## CeIrSiRu in P4/nmm, neutral Ru vacancy, Ru-rich
ML-r²SCAN results
defect formation energy: 1.61 eV

## La(SeO₄)Cl in C2/m, neutral missing Cl atom, chlorine-rich environment
ML-r²SCAN results
defect formation energy: 2.45 eV

## TaCuGaAl in P-3, neutral missing Al atom, aluminum-rich environment
ML-r²SCAN results
defect formation energy: 2.09 eV

## Nb₅CrRu₄ in R-3m, neutral missing Nb atom, niobium-rich environment
ML-r²SCAN results
defect formation energy: 1.79 eV

## Ca4In6Bi6As in P-6, neutral Ca vacancy, Ca-rich
ML-r2SCAN+rVV10 results
defect formation energy: 2.95 eV

## Li₂ZrTeO₆ in R3, neutral missing O atom, oxygen-rich environment
ML-r²SCAN results
defect formation energy: 3.18 eV

## SO3 in Pbcn, neutral O vacancy, O-rich
ML-r²SCAN results
defect formation energy: 1.90 eV

## Y₄ZnC₃ in P6₃/mmc, neutral missing Zn atom, zinc-rich environment
ML-r²SCAN results
defect formation energy: 0.67 eV